Machine-learning estimates, not calculations

According to estimated r2SCAN meta-GGA, Ti migration by the interstitial mechanism in C in Fd-3m (diamond-cubic, charge +1) has a migration barrier of 2.14 eV.